Output of a DFT surrogate (not simulated directly)

[ML-r2SCAN+rVV10] amorphous In64Y36 oxide (remark: a learned potential made the glass): volumetric mass density = 6.24 g/cm³
[ML-r2SCAN+rVV10] non-crystalline Hf0.63Zr0.16Sc0.14Y0.07O0.832N0.709 (remark: a learned potential made the glass): volumetric mass density = 8.17 g/cm³
[ML-r²SCAN] amorphous Co63B25P8Fe4 (remark: a learned potential made the glass): volumetric mass density = 7.81 g/cm³
[ML-r2SCAN+rVV10] amorphous In93W7 oxide (remark: a learned potential made the glass): volumetric mass density = 6.96 g/cm³
[ML-r2SCAN+rVV10] non-crystalline Si0.73Al0.22Zr0.05O1.328N0.375 (remark: a learned potential made the glass): volumetric mass density = 2.74 g/cm³
[ML-r2SCAN+rVV10] amorphous Si46Ti27La27 oxide (remark: a learned potential made the glass): volumetric mass density = 3.98 g/cm³
[ML-r2SCAN+rVV10] non-crystalline Si0.97La0.03O1.098N0.591 (remark: a learned potential made the glass): volumetric mass density = 2.72 g/cm³
[ML-r2SCAN+rVV10] amorphous Co82Al14Zr4 oxide (remark: a learned potential made the glass): volumetric mass density = 5.28 g/cm³
[ML-r2SCAN+rVV10] non-crystalline K0.76Al0.17Zr0.07O0.545N0.154 (remark: a learned potential made the glass): volumetric mass density = 3.12 g/cm³
[ML-r2SCAN+rVV10] amorphous La77Zr15Ta8 oxynitride with 44% N (remark: a learned potential made the glass): volumetric mass density = 6.29 g/cm³
[ML-r2SCAN+rVV10] non-crystalline (Ta2O5)0.265(Ga2O3)0.25(TiO2)0.258(SiO2)0.227 (remark: a learned potential made the glass): volumetric mass density = 5.47 g/cm³
[ML-r2SCAN+rVV10] non-crystalline (ZrO2)0.599(SiO2)0.332(Ta2O5)0.07 (remark: a learned potential made the glass): volumetric mass density = 4.82 g/cm³
[ML-r2SCAN+rVV10] non-crystalline Ba0.43Y0.28Zr0.16Si0.13O0.642N0.525 (remark: a learned potential made the glass): volumetric mass density = 5.10 g/cm³
[ML-r2SCAN+rVV10] non-crystalline (HfO2)0.655(P2O5)0.149(ZrO2)0.195 (remark: a learned potential made the glass): volumetric mass density = 6.62 g/cm³
[ML-r2SCAN+rVV10] non-crystalline Si0.83B0.17O1.775N0.093 (remark: a learned potential made the glass): volumetric mass density = 2.18 g/cm³
[ML-r2SCAN+rVV10] non-crystalline (HfO2)0.626(GeO2)0.246(ZrO2)0.103(La2O3)0.026 (remark: a learned potential made the glass): volumetric mass density = 7.65 g/cm³
[ML-r2SCAN+rVV10] amorphous Ta88Zn12 oxide (remark: a learned potential made the glass): volumetric mass density = 7.47 g/cm³
[ML-r2SCAN+rVV10] non-crystalline (B2O3)0.76(In2O3)0.24 (remark: a learned potential made the glass): volumetric mass density = 3.42 g/cm³
[ML-r2SCAN+rVV10] non-crystalline (ZnO)0.473(Ga2O3)0.183(SnO2)0.343 (remark: a learned potential made the glass): volumetric mass density = 5.88 g/cm³
[ML-r2SCAN+rVV10] amorphous Ge18Te6Se76 (remark: a learned potential made the glass): volumetric mass density = 4.29 g/cm³
[ML-r²SCAN] a-Mo75Fe17B8 (remark: a learned potential made the glass): volumetric mass density = 9.42 g/cm³
[ML-r2SCAN+rVV10] amorphous Hf73Zr14Si8Ta5 oxide (remark: a learned potential made the glass): volumetric mass density = 8.32 g/cm³
[ML-r2SCAN+rVV10] non-crystalline Ge38Sb62 (remark: a learned potential made the glass): volumetric mass density = 5.87 g/cm³
[ML-r2SCAN+rVV10] non-crystalline (WO3)0.936(Bi2O3)0.064 (remark: a learned potential made the glass): volumetric mass density = 5.74 g/cm³